A fitted model's guesses (not first-principles results).

Formula	Functional	Remark	Ideal work of separation [J m⁻²]
bilayer ZrTeS	ML-r2SCAN+rVV10	this method failed a lab check	0.283
GeBi2Se4 (2L)	ML-r2SCAN+rVV10	this method failed a lab check	0.302